Properties predicted by machine learning for real and hypothetical materials (not first-principles results):

| Compound | Symmetry | Theory | Transverse sound speed [km/s] |
|---|---|---|---|
| calcium neodymium osmium silicide (CaNd$_2$Os$_3$Si$_9$) | I4mm | ML-DFT (r2SCAN) | 2.93 |
| magnesium nickel tin oxide (MgNiSnO$_4$) | Fd$\bar{3}$m | ML-r2SCAN+U | 3.59 |
| Sr2AuZn3Ga4 | P-4m2 | ML-DFT (r2SCAN) | 2.13 |
| uranium nickel boride (U$_2$Ni$_{21}$B$_6$) | Fm$\bar{3}$m | ML-DFT (r2SCAN) | 2.76 |
| LiErSnGeRh$_2$ | I4$_1$/amd | ML-DFT (r2SCAN) | 2.43 |
| Sn$_{12}$Sr$_6$In intermetallic | Im$\bar{3}$ | ML-DFT (r2SCAN) | 1.51 |
| YMgLaAu intermetallic | P4mm | ML-DFT (r2SCAN) | 1.80 |
| calcium palladium silver arsenide (Ca$_2$Pd$_3$AgAs$_4$) | P$\bar{4}$m2 | ML-DFT (r2SCAN) | 1.80 |
| Zr$_3$Cu$_4$Mn$_4$ intermetallic | Immm | ML-DFT (r2SCAN) | 2.84 |
| Hf$_5$Nb$_3$ intermetallic | Immm | ML-DFT (r2SCAN) | 1.86 |
| La$_2$Ni intermetallic | C2/m | ML-r2SCAN+rVV10 | 1.37 |
| Nb7W | I4/mmm | ML-DFT (r2SCAN) | 1.64 |
| Sc4MnCu4Bi2Rh | Pm | ML-DFT (r2SCAN) | 2.36 |
| GaSnAsSe | P3m1 | ML-r2SCAN+rVV10 | 1.84 |
| Ca$_2$IrPtAl$_4$ intermetallic | Amm2 | ML-DFT (r2SCAN) | 2.71 |
| Mg3NbPt4 | P4/mmm | ML-DFT (r2SCAN) | 2.47 |
| Hf$_3$Cl$_2$In$_3$ | P$\bar{6}$2m | ML-DFT (r2SCAN) | 1.92 |
| nickel palladium boride (Ni$_2$Pd$_3$B) | P4$_3$32 | ML-r2SCAN+rVV10 | 2.18 |
| barium actinium yttrium selenide (Ba$_5$Ac$_5$Y$_2$Se$_8$) | Immm | ML-r2SCAN+rVV10 | 1.97 |
| Ti3TaC2 | R-3m | ML-DFT (r2SCAN) | 2.73 |
| Ca2Ag3 | Immm | ML-DFT (r2SCAN) | 1.76 |
| barium lithium telluride (BaLi$_2$Te$_2$) | I4/mmm | ML-DFT (r2SCAN) | 1.87 |
| ScNiO(PO$_4$) | P$\bar{1}$ | ML-r2SCAN+U | 3.94 |
| Nb$_6$WIr intermetallic | I4/mmm | ML-DFT (r2SCAN) | 2.68 |